Surrogate-model predictions

[ML-estimated HSE06] m-hafnium dioxide, niobium–tungsten defect pair (NbHf–WHf) (remark: shallow levels aren't counted): trap level E_t − E_v (0/-) = 4.49 eV